Within ML-r²SCAN+rVV10, ScMoSi62 (R3m) is found to have an estimated band gap of 0.1 eV.
Within ML-r²SCAN+rVV10, amorphous Si6Ge4Te90 (remark: a learned potential made the glass) is found to have a density of 5.5 g/cm³.
Within ML-r²SCAN+rVV10, R-3 La4Ti3O12(10-14) on Cmcm AgCuS(010) (remark: this method failed a lab check) is found to have a work of separation of 0.8 J/m².
Within ML-r²SCAN+rVV10, Pt(111) deposited on TaSi2(0001) (remark: this method failed a lab check) is found to have a work of separation of 5.2 J/m².
Within ML-r²SCAN+U, Au3Cu4PbO12 (#204) is found to have an energy of formation of -0.5 eV per atom.
a Cr/Si(110) Schottky contact, with Ga segregated at the interface was studied in ML-r²SCAN, where its interface energy equals 1.0 J/m².
CuHo2Ge4O12 (#2) was studied in ML-r²SCAN (remark: without LO-TO splitting), where its top optical phonon equals 892 cm⁻¹.
Within ML-HSE, C17H16Ti4O2 (#2) is found to have an estimated band gap of 2.5 eV.
MoSe2 monolayer supported on In(101) was studied in ML-r²SCAN+rVV10, where its unrelaxed work of separation equals 0.4 J/m².
Within ML-HSE, a (001)-oriented surface of Fe3K2S4 (#13) (from the bulk band edges) is found to have an ionization potential of 4.3 eV.
Si12SnO25 (#82) was studied in ML-r²SCAN, averaged at 300 K, over all directions, where its mean hole mass equals 14 mₑ.
Within ML-r²SCAN+rVV10 with HSE06 band edges, N_S in Ag5RbS3 (#136) (remark: further charges may be stable) is found to have a transition level above valence band (0/-1) of 0.7 eV.
Lu2SiO5 (Pc) was studied in ML-HSE, where its estimated band gap equals 5.9 eV.
I41/a HfGeO4(112) on P3121 BaZnO2(10-10) was studied in ML-r²SCAN+rVV10 (remark: this method failed a lab check), where its work of separation equals 2.2 J/m².
a ZnSiN2(100)/PtF2(101) (P42/mnm) heterostructure was studied in ML-r²SCAN+rVV10 with HSE06 band edges, where its valence offset (film less substrate) equals -0.7 eV.
Sc2MoN4 (Fddd) was studied in ML-r²SCAN, where its static permittivity equals 27.